ML-r2SCAN predicts that a single In ↔ Ni site swap in hexagonal La3NiIn5 [P-62m, hexagonal] (charge: 0) has a ΔE for site exchange of a nearby atom pair of 0.8 eV.

ML-r2SCAN gives a single Al ↔ La site swap in orthorhombic La2Al2Ge [Cmcm, orthorhombic] (charge: 0) a ΔE for site exchange of a nearby atom pair of 3.6 eV.

ML-r2SCAN predicts that a single As ↔ Sb site swap in cubic In8SbAs7 [F-43m, cubic] (charge: 0) has a ΔE for site exchange of a nearby atom pair of -0.2 eV.

ML-r2SCAN predicts that a single Tl ↔ Sc site swap in orthorhombic Sc2Tl2Te2WO13 [Aea2, orthorhombic] (charge: 0) has a ΔE for site exchange of a nearby atom pair of 2.0 eV.

ML-r2SCAN+U gives a single Fe ↔ Ca site swap in tetragonal Ca3Fe2O6 [I4/mmm, tetragonal] (charge: 0) a ΔE for site exchange of a nearby atom pair of 2.8 eV.

ML-r2SCAN gives a single Nb ↔ Ba site swap in monoclinic barium metaniobate [P21/c, monoclinic] (charge: 0) a ΔE for site exchange of a nearby atom pair of 5.1 eV.

ML-r2SCAN+rVV10 predicts that Mg and Sn on each other's sites in MgSn2S4 [Fd-3m] (charge: 0) has a ΔE for site exchange of a nearby atom pair of 0.0 eV.

ML-r2SCAN gives a single Dy ↔ Ru site swap in orthorhombic DyRuSiB [P212121, orthorhombic] (charge: 0) a ΔE for site exchange of a nearby atom pair of 4.8 eV.

ML-r2SCAN gives Ni and Si on each other's sites in Zr3Ni2Si3 [Cmcm] (charge: 0) a ΔE for site exchange of a nearby atom pair of 1.7 eV.

ML-r2SCAN gives a single Ga ↔ Si site swap in monoclinic Ga4SiO8 [C2/m, monoclinic] (charge: 0) a ΔE for site exchange of a nearby atom pair of -0.2 eV.

ML-r2SCAN gives a single Si ↔ Ag site swap in tetragonal LaAg2Si2 [I4/mmm, tetragonal] (charge: 0) a ΔE for site exchange of a nearby atom pair of 1.0 eV.

ML-r2SCAN gives Pt and Ni on each other's sites in NiPt [Pnma] (charge: 0) a ΔE for site exchange of a nearby atom pair of 0.5 eV.

ML-r2SCAN gives a single Sc ↔ La site swap in monoclinic BaLaScZrO6 [P21, monoclinic] (charge: 0) a ΔE for site exchange of a nearby atom pair of 2.5 eV.

ML-r2SCAN predicts that Fe and Ga on each other's sites in Fe11Ga5 [Pm-3m] (charge: 0) has a ΔE for site exchange of a nearby atom pair of 0.1 eV.

ML-r2SCAN predicts that a single Zr ↔ Sr site swap in orthorhombic Sr5Zr5Au17 [Pnnm, orthorhombic] (charge: 0) has a ΔE for site exchange of a nearby atom pair of 1.0 eV.

ML-r2SCAN predicts that Ca and Mg on each other's sites in Ca3MgS4 [P-43m] (charge: 0) has a ΔE for site exchange of a nearby atom pair of 0.3 eV.

ML-r2SCAN+rVV10 predicts that a single S ↔ Sn site swap in triclinic CrAgSn7S9 [P-1, triclinic] (charge: 0) has a ΔE for site exchange of a nearby atom pair of 2.6 eV.

ML-r2SCAN gives a single Ti ↔ Sn site swap in orthorhombic Ti5Sn7Te6Pd3 [Fmm2, orthorhombic] (charge: 0) a ΔE for site exchange of a nearby atom pair of 1.5 eV.

ML-r2SCAN gives In and As on each other's sites in LaAsIn2 [Cmcm] (charge: 0) a ΔE for site exchange of a nearby atom pair of 1.3 eV.

ML-r2SCAN gives Ca and Ti on each other's sites in CaTi2O5 [Pmmn] (charge: 0) a ΔE for site exchange of a nearby atom pair of 2.6 eV.

ML-r2SCAN predicts that a single Ga ↔ Y site swap in orthorhombic YCuGa [Pnma, orthorhombic] (charge: 0) has a ΔE for site exchange of a nearby atom pair of 2.9 eV.

ML-r2SCAN predicts that a single Zr ↔ Sc site swap in triclinic MgSc2Zr4O12 [P-1, triclinic] (charge: 0) has a ΔE for site exchange of a nearby atom pair of 0.1 eV.

ML-r2SCAN gives a single Pd ↔ Pt site swap in triclinic MnPd4Pt2 [P1, triclinic] (charge: 0) a ΔE for site exchange of a nearby atom pair of -0.1 eV.

ML-r2SCAN gives a single Mn ↔ Ru site swap in cubic Mn2Ru2Co7 [Fd-3m, cubic] (charge: 0) a ΔE for site exchange of a nearby atom pair of -0.1 eV.